Estimated by a model fitted to DFT

crystal  space group  system  method  result
zinc-blende InP  #216  (Y_In–Mo_In) defect complex  ML-predicted hybrid DFT (HSE06)  pair binding energy for (Mo_In-Y_In)^0 from Mo_In^0 + Y_In^0 (positive if bound) 0.1 eV
zinc-blende SiC  -  (Pt_C–N_C) defect complex  estimated hybrid DFT (HSE06)  pair binding energy for n-type limit, E_F = E_c (positive if bound) 1.1 eV